Estimated by a model fitted to DFT

Compound; Method; Remark; Work of separation [J/m²]
Pm-3m MgAu(100) on I4/mmm Ba4As2O(101); ML-predicted r2SCAN+rVV10; this method failed a lab check: work of separation; 1.08
Pm-3m HoTl(100) on Pm-3m MgAg(100); ML-predicted r2SCAN+rVV10; -; 2.24
orthorhombic Nb₂C (201)/hexagonal Nd (0001); ML-predicted r2SCAN+rVV10; -; 3.12
hexagonal YB₂ (101̄1)/tetragonal Ta₄N₅ (001); ML-predicted r2SCAN+rVV10; -; 2.63
bcc Ta (100)/trirutile ZnSb₂O₆ (100); ML-predicted r2SCAN+rVV10; this method failed a lab check: work of separation; 4.22
Fm-3m Ni(111) on C2/c Pd5B2(100); ML-predicted r2SCAN+rVV10; -; 3.56
rhombohedral IrF₃ (101̄1)/rhombohedral Ga₂O₃ (101̄1); ML-predicted r2SCAN+rVV10; -; 1.43
trigonal Sc₂C (0001)/cubic RhSi (111); ML-predicted r2SCAN+rVV10; -; 3.97
fluorite-structured CoSi₂ (111) covered by Rh (001); ML-predicted r2SCAN+rVV10; this method has passed no lab check, and failed one on pairs that react; 4.86
trigonal Mg₃Nb₆O₁₁ (101̄0)/wurtz-stannite Cu₂CdSiS₄ (010); ML-predicted r2SCAN+rVV10; -; 1.09
orthorhombic BiInO₃ (100)/cubic ZnAl₂O₄ (110); ML-predicted r2SCAN+rVV10; -; 2.74
B₂₇-TiB (101)/α-Pt₂Si (112); ML-predicted r2SCAN+rVV10; -; 4.21